Estimates, from a fitted model

At ambient conditions the ML-estimated hardness H of Ti$_{0.94}$V$_{0.06}$C is 25 GPa.
Rb$_{2}$AgSbI$_{0.6}$Cl$_{5.4}$ is known to have a room-temperature ML-estimated band gap energy of 2.63 eV.
HfNbTaZrVC$_{5}$ has a room-temperature ML-estimated Young's modulus of 405 gigapascals.
As a reference point, Al$_{1.9}$Cu$_{0.18}$S$_{2.82}$ has an ML-estimated coefficient of thermal conductivity of 0.0415 W/(cm K).
Caption: CuInSe$_{1.92}$Te$_{0.08}$ unit cell. ML-estimated thermal conductivity κ: 5.9 W m⁻¹ K⁻¹.
CuIn0.64Al0.36Se2 exhibits an ML-estimated band gap of 1.3 electron volts.
Regarding Ba3Ru2O5F4, its ML-estimated band gap is 1.44 eV.
The ML-estimated Debye characteristic temperature of La$_{0.9}$Eu$_{0.1}$Os$_{2}$B$_{2}$ (room temperature) is 276 K.
NaTbO$_{2}$ | ML-estimated enthalpy of formation from the elements | -3.10 eV atom⁻¹
fwiw the ML-estimated incompressibility of Na$_{4}$P$_{2}$PtGe$_{4}$O$_{15}$ is 58 GPa
At room temperature, Cr$_{3}$AsO (No. 221) has an ML-estimated lattice parameter a of 4.835 Å.
Does anyone have the ML-estimated Debye temperature of Mo0.6Re0.4O2 handy?
It's 580 K.